non-crystalline Zn0.41In0.35Sn0.24O1.42 / ML-r2SCAN+rVV10 (remark: a learned potential made the glass) / elastic modulus (E): 109 GPa
non-crystalline SiTiOxNy (Si:Ti = 65:35, O:N = 71:29) / ML-r2SCAN+rVV10 (remark: a learned potential made the glass) / dens.: 3.00 g cm⁻³
monoclinic K2RbMgInAs4 (P2) / ML-DFT-r2SCAN / isotope-pure κ_ph at T = 300 K, averaged over directions (BTE, r2SCAN): 0.95 W m-1 K-1
LaScO3/LaAl0.5In0.5O3 heterostructure (substrate: LaSc0.25In0.75O3(001)) / an ML model of a dielectric-dependent hybrid + SOC (remark: this method failed a lab check) / valence band discontinuity ΔE_v (positive if higher in the first layer): -0.01 eV